Estimated by a model fitted to DFT

| Crystal | Theory | Remark | Work per unit area to separate the interface into two free surfaces [J m-2] |
|---|---|---|---|
| bcc vanadium(110)/tetragonal tellurium dioxide (110) junction | ML-predicted r²SCAN+rVV10 | this method failed a lab check: work of separation | 4.7 |
| I-4 Zr3Te(101) on P-3m1 MgBr2(0001) | ML-predicted r²SCAN+rVV10 | this method failed a lab check: work of separation | 0.4 |
| cubic CoGa(110)/monoclinic lanthanum vanadate (010) junction | ML-predicted r²SCAN+rVV10 | this method failed a lab check: work of separation | 0.7 |
| hexagonal tungsten diselenide (0001)/cubic beryllium sulfide (111)B junction | ML-predicted r²SCAN+rVV10 | - | 0.5 |